Pb4Ca2Sb2O13 (C2221); ML-r²SCAN; bulk modulus 122 GPa
AgVO2(OH)2 (P21/c, #14); ML-r²SCAN+rVV10; bulk modulus 51.5 GPa
CrRuIr2 (Pmmn, #59); ML-r²SCAN; bulk modulus 297 GPa
Cu5S3 (C2/m); ML-PBEsol; bulk modulus 74 GPa
MgSc12AlRu4 (P4/mmm); ML-r²SCAN; bulk modulus 78 GPa
MnGePt3Se6O28 (C2/m, #12); ML-r²SCAN+rVV10; bulk modulus 44.6 GPa
YV31C32 (Pm-3m, #221); ML-r²SCAN; bulk modulus 310 GPa
CaTb2Al4 (I4/mmm, #139); ML-r²SCAN; bulk modulus 62 GPa
Nb10Zn3Fe15Au2 (P-6m2, #187); ML-r²SCAN+rVV10; bulk modulus 163 GPa
BiTh2TaO8 (I-42m, #121); ML-r²SCAN; bulk modulus 157 GPa
Fr7Bi4SbF23 (Cm, #8); ML-PBEsol; bulk modulus 25.8 GPa
Mn2In4Ni2BiTe15 (P2/m, #10); ML-r²SCAN; bulk modulus 30.7 GPa
potassium calcium niobate (KCa2Nb3O10) (P21, #4); ML-r²SCAN; bulk modulus 87 GPa
LaInBr6 (C2, #5); ML-r²SCAN+U+rVV10; bulk modulus 14.2 GPa
Yb3GdRh3SeF24 (P-1, #2); ML-r²SCAN; bulk modulus 41.2 GPa
LiTl2BiF6 (C2/c, #15); ML-r²SCAN; bulk modulus 34.8 GPa
Dy4ZrS6O2 (C2/c, #15); ML-r²SCAN; bulk modulus 88 GPa
ZrCuGaAl (Pmmm); ML-r²SCAN; bulk modulus 121 GPa
CeLaSn (P-6m2); ML-r²SCAN; bulk modulus 46.6 GPa
La2Sc2Zn3 (C2/m, #12); ML-r²SCAN; bulk modulus 53 GPa
NiGaTe2 (Pna21, #33); ML-r²SCAN+rVV10; bulk modulus 59 GPa
Dy4Mn3Ir (Pmm2, #25); ML-r²SCAN; bulk modulus 64 GPa
LuPt2Cd7 (I4/mmm, #139); ML-r²SCAN+rVV10; bulk modulus 92 GPa
ZrTi3Ru4S4O12 (Fmmm, #69); ML-r²SCAN; bulk modulus 182 GPa
Mg2ZrAlGe (P4/nmm, #129); ML-r²SCAN; bulk modulus 74 GPa
Ti10Sn5Bi3 (P21/c, #14); ML-r²SCAN+rVV10; bulk modulus 100 GPa
La3Pd2Zn9 (Immm, #71); ML-r²SCAN; bulk modulus 77 GPa
Cu2Ge2O5 (Cc, #9); ML-PBEsol; bulk modulus 42.2 GPa
Hf3MgNi2 (R-3m, #166); ML-r²SCAN; bulk modulus 117 GPa
Cd2HgTe3 (Cc, #9); ML-r²SCAN+rVV10; bulk modulus 42.6 GPa
NbSbTe4 (Cmc21, #36); ML-r²SCAN+rVV10; bulk modulus 27.9 GPa
Sr6B3S2N6F19 (R-3m); ML-PBEsol; bulk modulus 44.3 GPa